The ML-estimated κ_L associated with Ta₀.₈₁CoSb₀.₉P₀.₁ is 1.22 W m⁻¹ K⁻¹.
The accepted ML-estimated lattice thermal conductivity of Cu₂Ga₀.₁₇Ge₀.₈₃Se₃ is 1.38 W/m·K.
ML-estimated lattice part of the thermal conductivity of La₃GeSbTe₇ at 300 K: 1.11 W/(m K)